Machine-learning estimates for possibly hypothetical materials:

Calculations on the (100) surface of In4AlP5 (space group I-4) (from the bulk band edges) with ML-r²SCAN yield an ionization potential (IP) of 5.5 eV.

With ML-HSE, we obtain for the (301̄) face of Cd₂Zn₂Te₃Se (space group C2) (from the bulk band edges) an ionization potential (IP) of 5.8 eV.

With ML-HSE, we obtain for the (0001) face of NiGeTeO₆ (space group P3̄1c) (from the bulk band edges) an ionization potential (IP) of 8.0 eV.

With ML-r²SCAN, we obtain for the (100) face of Bi₃AlO₆ (space group Cmc2₁) (from the bulk band edges) an ionization potential (IP) of 5.5 eV.

Calculations on the (010) face of H₅P₃O₁₀ (space group P1̄) (from the bulk band edges) with ML-HSE yield an ionization potential (IP) of 9.3 eV.

Calculations on the (110) surface of SeS2 (space group C2/m) (from the bulk band edges) with ML-HSE yield an ionization potential (IP) of 5.9 eV.

With ML-HSE, we obtain for the (111) face of double perovskite Ba₂ZnMoO₆ (from the bulk band edges) an ionization potential (IP) of 5.5 eV.

Calculations on the (110) face of ScTa₃N₆ (space group F4̄3m) (from the bulk band edges) with ML-HSE yield an ionization potential (IP) of 5.6 eV.

With ML-HSE, we obtain for the (021) surface of Gd2Ge7S14O3 (space group P-1) (from the bulk band edges) an ionization potential (IP) of 7.3 eV.

With ML-r²SCAN, we obtain for the (011) surface of C6N3S2F8 (space group P-1) (from the bulk band edges) an ionization potential (IP) of 6.3 eV.

With ML-r2SCAN+rVV10, we obtain for the (010) face of C₁₃H₁₂FNO₄ (space group P1̄) (from the bulk band edges) an ionization potential (IP) of 5.5 eV.

Calculations on the (110) surface of MgAl2SiAs4 (space group I-4) (from the bulk band edges) with ML-HSE yield an ionization potential (IP) of 5.6 eV.

Calculations on the (110) face of BaGdO₂F (space group Imma) (from the bulk band edges) with ML-r²SCAN yield an ionization potential (IP) of 4.0 eV.

With ML-r2SCAN+rVV10, we obtain for the (101̄1) face of ScAl₁₃As₁₄ (space group R3) (from the bulk band edges) an ionization potential (IP) of 5.6 eV.

With ML-HSE, we obtain for the (100) face of Ba₂Mn(PS₄)₂ (space group P2₁/c) (from the bulk band edges) an ionization potential (IP) of 6.0 eV.

Calculations on the (013) face of CsBeVS₃ (space group Pnma) (from the bulk band edges) with ML-r²SCAN yield an ionization potential (IP) of 4.2 eV.

Calculations on the (111̄) face of CaGeB₂O₆ (space group C2/c) (from the bulk band edges) with ML-r²SCAN yield an ionization potential (IP) of 7.6 eV.

Calculations on the (021) surface of La7AgTeIrI13 (space group C2221) (from the bulk band edges) with ML-r2SCAN+rVV10 yield an ionization potential (IP) of 4.3 eV.

With ML-r²SCAN, we obtain for the (0001) surface of KNaTa2TeSe2O15 (space group P3m1) (from the bulk band edges) an ionization potential (IP) of 6.2 eV.

Calculations on the (20-1) surface of Ca2C3 (space group C2/m) (from the bulk band edges) with ML-r²SCAN yield an ionization potential (IP) of 3.1 eV.

Calculations on the (110) face of In₂Sm₄O₉ (space group Pbcm) (from the bulk band edges) with ML-r²SCAN (remark: 4f levels left out) yield an ionization potential (IP) of 5.5 eV.

Calculations on the (001) face of TiCl₄ (space group Fdd2) (from the bulk band edges) with ML-HSE yield an ionization potential (IP) of 8.9 eV.

With ML-r2SCAN+U, we obtain for the (010) face of Ca₂MnWS₆ (space group P2₁/c) (from the bulk band edges) an ionization potential (IP) of 5.7 eV.

Calculations on the (213̄4) face of Ca₂OS (space group R3̄m) (from the bulk band edges) with ML-r2SCAN+rVV10 yield an ionization potential (IP) of 4.7 eV.

Calculations on the (30-34) surface of Na6SeS5 (space group P321) (from the bulk band edges) with ML-r2SCAN+rVV10 yield an ionization potential (IP) of 4.2 eV.

Calculations on the (001) surface of Al6Zn3Se4S2O6 (space group C2/m) (from the bulk band edges) with ML-r²SCAN yield an ionization potential (IP) of 6.6 eV.

Calculations on the (11̄0) face of Hf₂Mg₂Ga₅BN₁₀ (space group P1̄) (from the bulk band edges) with ML-HSE yield an ionization potential (IP) of 5.5 eV.

With ML-HSE, we obtain for the (001) face of Ba₆Te₂Se₃S (space group C2/m) (from the bulk band edges) an ionization potential (IP) of 4.7 eV.

Calculations on the (100) surface of Be14Zn11TeSe7S17 (space group Cmc21) (from the bulk band edges) with ML-r2SCAN+rVV10 yield an ionization potential (IP) of 6.1 eV.

With ML-r²SCAN, we obtain for the (011) face of Nd₄As₂O₃S₆ (space group Iba2) (from the bulk band edges) (remark: 4f levels left out) an ionization potential (IP) of 5.7 eV.

With ML-r2SCAN+rVV10, we obtain for the (010) face of Pa₂VS₆ (space group C2/m) (from the bulk band edges) an ionization potential (IP) of 5.5 eV.

With ML-HSE, we obtain for the (110) surface of Bi9As3S4O12F5 (space group P-1) (from the bulk band edges) an ionization potential (IP) of 5.5 eV.